Rough figures, taken from calculations and perturbed at random

We ran approximate HSE06 on a nearest-neighbor pair of Ca substituting for Zr and Ca substituting for Zr in monoclinic ZrO2 (space group P21/c) (remark: the host may rearrange around Ca_Zr–Ca_Zr(-2); the host may rearrange around Ca_Zr(0)) and found that its binding energy for Ca_Zr(-2) + Ca_Zr(0) → Ca_Zr–Ca_Zr(-2) is 0.89 eV.
When P on Si's site next to vanadium (V, which isn't a vacancy) on Si's site in 4H-SiC (space group P63mc) is calculated with approximate HSE06, the binding energy (P$_{\mathrm{Si}}^{+1}$ + vanadium$_{\mathrm{Si}}^{-1}$ ⇌ (P$_{\mathrm{Si}}$-vanadium$_{\mathrm{Si}}$)$^{0}$, isolated defects minus complex) is 1.25 eV.